ML-r²SCAN predicts that ZrMoTi (C2/m) has a cohesive energy of 5.42 eV/atom.

ML-r²SCAN predicts that Pd₅AgY₂ (I4/mmm) has a cohesive energy of 4.82 eV/atom.

ML-r²SCAN predicts that Zr₂Be₃Cd₃Pt₈ (P4̄m2) has a cohesive energy of 5.23 eV/atom.

ML-r²SCAN gives Pd₇Ga₃ (C2/m) a cohesive energy of 4.31 eV/atom.

ML-r²SCAN gives Sm₃Al₃Ge₃O₁₄ (P321) a cohesive energy of 6.16 eV/atom.

ML-r²SCAN gives Mg2PdSn9 (P4/mmm) a cohesive energy of 3.03 eV/atom.

ML-r²SCAN predicts that Nb₃W₂Te₁₀ (P3̄m1) has a cohesive energy of 4.22 eV/atom.

ML-r²SCAN gives Ta₄Se₃S₂ (P3m1) a cohesive energy of 6.01 eV/atom.

ML-r²SCAN+rVV10 predicts that C₂H₈NO₅P (P2₁/c) has a cohesive energy of 4.36 eV/atom.

ML-r²SCAN predicts that LaYSi (I4/mmm) has a cohesive energy of 4.86 eV/atom.

ML-r²SCAN predicts that Ti₄CrAu₃ (P4/mmm) has a cohesive energy of 4.39 eV/atom.

ML-r²SCAN gives Ag4Rh2InSi (P-6m2) a cohesive energy of 3.82 eV/atom.

ML-r²SCAN predicts that FeZr31N32 (Pm-3m) has a cohesive energy of 7.07 eV/atom.

ML-r²SCAN predicts that Y₃Mg₃Zr₃AgB₁₆ (P6̄m2) has a cohesive energy of 5.92 eV/atom.

ML-r²SCAN predicts that Na₈Ca₅MgSi₄N₁₂ (C2/m) has a cohesive energy of 4.19 eV/atom.

ML-r²SCAN+rVV10 gives K₂NiTe₂ (Pbam) a cohesive energy of 3.15 eV/atom.

ML-r²SCAN gives Y₄Sc₄P₃Ru₄Pt (C222) a cohesive energy of 5.64 eV/atom.

ML-r²SCAN+rVV10 gives CaSrSb (Cmcm) a cohesive energy of 3.38 eV/atom.

ML-r²SCAN gives LaNi4Ag (F-43m) a cohesive energy of 4.35 eV/atom.

ML-r²SCAN predicts that Bi₂₄O₃₃(AsO₄)₂ (P222) has a cohesive energy of 3.93 eV/atom.

ML-r²SCAN predicts that LuTa₄VRuO₁₅ (P31m) has a cohesive energy of 6.92 eV/atom.

ML-r²SCAN predicts that Sr₁₂Au₆Al (Im3̄) has a cohesive energy of 2.89 eV/atom.

ML-r²SCAN predicts that Zr3AuO (Cmcm) has a cohesive energy of 6.13 eV/atom.

ML-r²SCAN gives RbSr₂Li₃Ce₂F₁₆ (P4mm) a cohesive energy of 5.11 eV/atom.

ML-r²SCAN+rVV10 predicts that Hg₂Ga₂Te (R3̄m) has a cohesive energy of 2.02 eV/atom.

ML-r²SCAN predicts that Zr2Nb17Al4Sn3 (P4/mmm) has a cohesive energy of 5.82 eV/atom.

ML-r²SCAN predicts that BaSi₂S₅ (Fd3̄m) has a cohesive energy of 4.58 eV/atom.

ML-r²SCAN predicts that HfPt5In (P4/mmm) has a cohesive energy of 6.14 eV/atom.

ML-r²SCAN+rVV10 predicts that Zn2H5C6S2N11 (P21/c) has a cohesive energy of 4.62 eV/atom.

ML-r²SCAN+rVV10 gives RhIr4Te10 (Pm) a cohesive energy of 4.42 eV/atom.

ML-r²SCAN gives Zr₃Ru₄Zn (P4/mmm) a cohesive energy of 6.04 eV/atom.

ML-r²SCAN predicts that Ca₄SbNP₂ (P6̄m2) has a cohesive energy of 3.92 eV/atom.